ML estimates for possibly hypothetical materials (not simulated directly).

Calculations on In0.375Al0.625P/Al0.5Ga0.5As on GaAs(001) with ML-HSE06 with spin–orbit coupling (remark: this method failed a lab check) yield a valence band offset of In₀.₃₇₅Al₀.₆₂₅P with respect to Al₀.₅Ga₀.₅As of -0.53 eV.
Calculations on Al0.25Ga0.75As0.125P0.875/Al0.3125Ga0.6875P on GaP(001) with ML-HSE06 with spin–orbit coupling (remark: this method failed a lab check) yield a valence band offset of Al₀.₂₅Ga₀.₇₅As₀.₁₂₅P₀.₈₇₅ with respect to Al₀.₃₁₂₅Ga₀.₆₈₇₅P of 0.15 eV.
With ML-HSE06 with spin–orbit coupling, we obtain for the In₀.₃₁₂₅Ga₀.₆₈₇₅N/In₀.₂₅Ga₀.₇₅N heterojunction on a (0001) Al₀.₁₈₇₅Ga₀.₈₁₂₅N substrate (remark: this method failed a lab check) a valence band offset of In₀.₃₁₂₅Ga₀.₆₈₇₅N with respect to In₀.₂₅Ga₀.₇₅N of 0.10 eV.
With ML-HSE06 with spin–orbit coupling, we obtain for In0.5625Ga0.4375P0.9375Sb0.0625/In0.25Al0.75As on GaSb(110) (remark: this method failed a lab check) a valence band offset of In₀.₅₆₂₅Ga₀.₄₃₇₅P₀.₉₃₇₅Sb₀.₀₆₂₅ with respect to In₀.₂₅Al₀.₇₅As of 0.14 eV.
Calculations on the GaP/Al₀.₇₅In₀.₂₅As heterojunction on a (001) InP substrate with ML-HSE06 with spin–orbit coupling (remark: this method failed a lab check) yield a valence band offset of GaP with respect to Al₀.₇₅In₀.₂₅As of 0.29 eV.
With ML-HSE06 with spin–orbit coupling, we obtain for In0.875Ga0.125As0.4375P0.5625/In0.375Al0.3125Ga0.3125P on In0.5625Al0.4375As0.3125P0.6875(001) (remark: this method failed a lab check) a valence band offset of In₀.₈₇₅Ga₀.₁₂₅As₀.₄₃₇₅P₀.₅₆₂₅ with respect to In₀.₃₇₅Al₀.₃₁₂₅Ga₀.₃₁₂₅P of 0.38 eV.
With ML-HSE06 with spin–orbit coupling, we obtain for the In₀.₆₂₅Al₀.₂₅Ga₀.₁₂₅As/GaAs heterojunction on a (110) GaAs substrate (remark: this method failed a lab check) a valence band offset of In₀.₆₂₅Al₀.₂₅Ga₀.₁₂₅As with respect to GaAs of 0.15 eV.
With ML-HSE06 with spin–orbit coupling, we obtain for InP/Cd0.4375Mg0.5625Se on In0.75Al0.25As(001) (remark: this method failed a lab check) a valence band offset of InP with respect to Cd₀.₄₃₇₅Mg₀.₅₆₂₅Se of 0.90 eV.
Calculations on Al0.9375Ga0.0625As0.375Sb0.625/Cd0.625Mg0.375S on In0.375Ga0.625Sb(001) with ML-HSE06 with spin–orbit coupling (remark: this method failed a lab check) yield a valence band offset of Al₀.₉₃₇₅Ga₀.₀₆₂₅As₀.₃₇₅Sb₀.₆₂₅ with respect to Cd₀.₆₂₅Mg₀.₃₇₅S of 1.60 eV.
Calculations on the Si₀.₈₇₅Ge₀.₀₆₂₅Sn₀.₀₆₂₅/Cd₀.₃₁₂₅Mg₀.₆₈₇₅S heterojunction on a (110) Ge substrate with ML-HSE06 with spin–orbit coupling (remark: this method failed a lab check) yield a valence band offset of Si₀.₈₇₅Ge₀.₀₆₂₅Sn₀.₀₆₂₅ with respect to Cd₀.₃₁₂₅Mg₀.₆₈₇₅S of 2.19 eV.
Calculations on the GaAs₀.₁₈₇₅Sb₀.₈₁₂₅/In₀.₆₈₇₅Al₀.₃₁₂₅Sb heterojunction on a (001) InAs₀.₉₃₇₅P₀.₀₆₂₅ substrate with ML-HSE06 with spin–orbit coupling (remark: this method failed a lab check) yield a valence band offset of GaAs₀.₁₈₇₅Sb₀.₈₁₂₅ with respect to In₀.₆₈₇₅Al₀.₃₁₂₅Sb of -0.15 eV.
Calculations on the In₀.₀₆₂₅Al₀.₉₃₇₅N/In₀.₃₇₅Al₀.₆₂₅N heterojunction on a (0001) GaN substrate with ML-HSE06 with spin–orbit coupling (remark: this method failed a lab check) yield a valence band offset of In₀.₀₆₂₅Al₀.₉₃₇₅N with respect to In₀.₃₇₅Al₀.₆₂₅N of -0.60 eV.